Machine-learning estimates, not calculations

Q: What does ML-estimated r²SCAN+rVV10 give for Pm-3m TmIn3(100) on Pnnm CuSe2(101)?
A: The interface separation energy is 2.18 J/m2.

Q: What does ML-estimated r²SCAN+rVV10 give for RhSi(110) [P213] with a NiSb(10-11) [P63/mmc] overlayer?
A: The interface separation energy is 2.29 J/m2.

Q: What does ML-estimated r²SCAN+rVV10 give for MgS(100) [Fm-3m] with a NdSe(100) [Fm-3m] overlayer (remark: this method failed a lab check: work of separation)?
A: The interface separation energy is 0.6 J/m2.

Task: estimate the ML-estimated r²SCAN+rVV10 result for Pm-3m LiTl(110) on Pm-3m CoAl(111).
Answer: interface separation energy 2.45 J/m2

Q: What does ML-estimated r²SCAN+rVV10 give for BaWO4(001) [I41/a] with a Bi2MoO6(100) [Pca21] overlayer?
A: The interface separation energy is 0.72 J/m2.

Task: estimate the ML-estimated r²SCAN+rVV10 result for Pm-3m SrTiO3(110) on Pnma YCrO3(001).
Answer: interface separation energy 3.13 J/m2

Q: What does ML-estimated r²SCAN+rVV10 give for Pt2Ge3(100) [Pnma] with a ScS(100) [Fm-3m] overlayer?
A: The interface separation energy is 1.81 J/m2.

Task: estimate the ML-estimated r²SCAN+rVV10 result for Pt(111) on MoB2(01−12) (rhombohedral MoB2 structure) (remark: this method has passed no lab check, and failed one on pairs that react).
Answer: work of interfacial separation per unit area 4.08 J/m2

Task: estimate the ML-estimated r²SCAN+rVV10 result for Os(0001) [P63/mmc] with a SmRh(110) [Pm-3m] overlayer.
Answer: interface separation energy 3.84 J/m2

Q: What does ML-estimated r²SCAN+rVV10 give for YNiSb(110) [F-43m] with a Ba3SnO(110) [Pm-3m] overlayer (remark: this method failed a lab check: work of separation)?
A: The interface separation energy is 1.03 J/m2.

Q: What does ML-estimated r²SCAN+rVV10 give for Cmc21 WP2(021) on P63mc GaN(10-10) (remark: this method failed a lab check: work of separation)?
A: The interface separation energy is 1.82 J/m2.

Q: What does ML-estimated r²SCAN+rVV10 give for Pm-3m SrMnO3(100) on P63mc GaN(11-20)?
A: The interface separation energy is 2.98 J/m2.

Q: What does ML-estimated r²SCAN+rVV10 give for Pm-3m SrMg(110) on Cmcm Ca3VN3(100) (remark: this method failed a lab check: work of separation)?
A: The interface separation energy is 0.78 J/m2.

Q: What does ML-estimated r²SCAN+rVV10 give for TiPtGe(110) [F-43m] with a CaCd2Sb2(0001) [P-3m1] overlayer?
A: The interface separation energy is 1.7 J/m2.

Task: estimate the ML-estimated r²SCAN+rVV10 result for In(101) on TaN-ended TaN(11−21) (ε-TaN structure) (remark: this method has passed no lab check, and failed one on pairs that react).
Answer: work of interfacial separation per unit area 1.84 J/m2

Task: estimate the ML-estimated r²SCAN+rVV10 result for Pnma Ir2Si(100) on Pbam Ru5Si3(110).
Answer: interface separation energy 4.74 J/m2

Q: What does ML-estimated r²SCAN+rVV10 give for I4/mmm NbGa3(001) on I4/mmm In(110)?
A: The interface separation energy is 1.77 J/m2.

Task: estimate the ML-estimated r²SCAN+rVV10 result for KNiF3(100) [Pm-3m] with a ZnSnP2(100) [I-42d] overlayer.
Answer: interface separation energy 0.6 J/m2

Task: estimate the ML-estimated r²SCAN+rVV10 result for Lu2Ti2O7(110) [Fd-3m] with a RbI(110) [Fm-3m] overlayer.
Answer: interface separation energy 0.45 J/m2

Task: estimate the ML-estimated r²SCAN+rVV10 result for TiO2(101) [P42/mnm] with a GaP(110) [F-43m] overlayer.
Answer: interface separation energy 0.54 J/m2

Q: What does ML-estimated r²SCAN+rVV10 give for Pm-3m ScPt(110) on P-421c Pd4S(110)?
A: The interface separation energy is 3.54 J/m2.

Q: What does ML-estimated r²SCAN+rVV10 give for TaNi3(010) [Pmmn] with a PtIn2(110) [Fm-3m] overlayer?
A: The interface separation energy is 3.39 J/m2.

Q: What does ML-estimated r²SCAN+rVV10 give for As2Te3(100) [C2/m] with a KAlF4(102) [P4/mbm] overlayer?
A: The interface separation energy is 0.17 J/m2.

Task: estimate the ML-estimated r²SCAN+rVV10 result for Pm-3m TmAu(111) on Im-3m Cr(111).
Answer: interface separation energy 2.81 J/m2

Q: What does ML-estimated r²SCAN+rVV10 give for VB2(10-11) [P6/mmm] with an Ir2P(100) [Fm-3m] overlayer?
A: The interface separation energy is 5.02 J/m2.

Q: What does ML-estimated r²SCAN+rVV10 give for ScVO4(101) [I41/amd] with a Sr(10-10) [P63/mmc] overlayer (remark: this method failed a lab check: work of separation)?
A: The interface separation energy is 1.72 J/m2.

Q: What does ML-estimated r²SCAN+rVV10 give for Ca4P2O(101) [I4/mmm] with a Ta(110) [Im-3m] overlayer (remark: this method failed a lab check: work of separation)?
A: The interface separation energy is 1.84 J/m2.

Task: estimate the ML-estimated r²SCAN+rVV10 result for CrBr3(0001) [R-3] with a NaRhO2(0001) [R-3m] overlayer.
Answer: interface separation energy 0.56 J/m2

Q: What does ML-estimated r²SCAN+rVV10 give for Ta3B2(110) [P4/mbm] with a LaCd(110) [Pm-3m] overlayer?
A: The interface separation energy is 2.95 J/m2.

Q: What does ML-estimated r²SCAN+rVV10 give for CsS(010) [Immm] with a Co(100) [Fm-3m] overlayer (remark: this method failed a lab check: work of separation)?
A: The interface separation energy is 1.14 J/m2.

Task: estimate the ML-estimated r²SCAN+rVV10 result for NbRuSb(100) [F-43m] with a BaHCl(001) [P4/nmm] overlayer.
Answer: interface separation energy 0.84 J/m2

Task: estimate the ML-estimated r²SCAN+rVV10 result for KO(110) [Cmce] with a Pd(110) [Fm-3m] overlayer (remark: this method failed a lab check: work of separation).
Answer: interface separation energy 1.21 J/m2